an ML model of the study of a defect (r²SCAN, against HSE06's band edges, with one trapped carrier's self-interaction removed) predicts that titanium replacing silicon (TiSi) in SiS2 [I-42d] (remark: further charges may be stable) has a defect formation energy for a midgap Fermi level, minimized over the allowed atomic chemical potentials of 0.90 eV.
ML-r²SCAN+rVV10 gives Fm-3m CaF2(110) on I4/mmm SnF4(001), fit 2 (remark: this method failed a lab check) a W_sep of 0.18 J/m^2.
ML-r²SCAN gives Sr5PdO [C2/c] a predicted bandgap energy of 0.00 eV.
ML-r²SCAN gives amorphous SiO2/HfO2 with an oxide layer of 75% Al and 25% Gd (remark: a learned potential made the glass; this method failed a lab check; the HfO2 is largely crystalline) a threshold-voltage change (ΔV_TH) of -0.046 V.